Machine-learning estimates, not calculations

{"compound": "TiSi2(001) (Fddd)/PtSb(10-10)", "method": "surrogate r2SCAN+rVV10", "work of separation [J/m²]": 1.6}
{"compound": "Y2C3(110)/HfN(100)", "method": "surrogate r2SCAN+rVV10", "work of separation [J/m²]": 2.05}
{"compound": "ScSb(100)/ZnGa2Te4(100)", "method": "surrogate r2SCAN+rVV10", "remark": "this method failed a lab check: work of separation", "work of separation [J/m²]": 0.4}
{"compound": "TiB2(0001)/Ir2Si(010)", "method": "surrogate r2SCAN+rVV10", "work of separation [J/m²]": 6.14}
{"compound": "NbAs(001)/WC(11-20)", "method": "surrogate r2SCAN+rVV10", "work of separation [J/m²]": 4.85}
{"compound": "NdMg2(111)/BaCO3(001)", "method": "surrogate r2SCAN+rVV10", "remark": "this method failed a lab check: work of separation", "work of separation [J/m²]": 0.91}
{"compound": "TmMg(100)/Zr3AlN(001)", "method": "surrogate r2SCAN+rVV10", "work of separation [J/m²]": 2.5}
{"compound": "C2/m Nb6C5(110) on Pm-3m CoGa(111)", "method": "surrogate r2SCAN+rVV10", "work of separation [J/m²]": 4.89}